Wherever a method is named below, the value is a machine-learned estimate of what it would give, not a calculation or measurement. Some random noise has been added.

With exchange and correlation described by ML-predicted HSE06, the neutral-pair binding energy for substitutional Zr on the Si site adjacent to a single Zn interstitial in SiGe is 3.24 eV.
For the pairwise binding energy of the B_Ge substitutional defect and a substitutional Sn atom side by side in germanium (remark: all defects neutral), ML-predicted HSE06 yields about 0.2 eV.
The table lists the ML-predicted HSE06 attachment energy (one extra neutral interstitial joining a neutral cluster, positive if bound) for the Sc_i defect trapped by a vacancy whose nearest neighbours include one Al in silicon as 2.5 eV.
We report the ML-predicted HSE06 neutral-state binding energy for the first-neighbour pair formed by a single F interstitial and the Y_Si substitutional defect in silicon as 2.7 eV.
